Approximate values from a learned model (not first-principles results):

Q: What does ML-r²SCAN+rVV10 with HSE06 band edges give for P3121 GeO2(10-10) on Fm-3m Na2Te(111)?
A: The valence band offset of the film with respect to the substrate is -2.99 eV.

Task: estimate the ML-r²SCAN+rVV10 with HSE06 band edges result for hexagonal CuScO$_2$ (11-20) deposited on half-Heusler ZrCoBi (110).
Answer: valence band offset of the film with respect to the substrate -1.52 eV